Calculated results with some random noise added

approximate r2SCAN run on Al2O3 (R-3c), P migration by the interstitial mechanism, corundum, charge +5 (remark: r2SCAN's barrier changed by +0.91 eV from the smaller supercell to the larger, so it may not be converged in the cell's size) finished: migration barrier (in all three dimensions) = 3.4 eV
approximate HSE06 run on m-hafnium(IV) oxide, N–Sn complex (N_i–Sn_Hf) (remark: Sn_Hf–N_i(+5) may not be converged) finished: transition level above valence band (+5/+3) = 0.72 eV
approximate HSE06 run on 4H-carborundum (P63mc), Ga–B complex (Ga_Si–B_Si) finished: transition level above valence band (0/-1) = 0.74 eV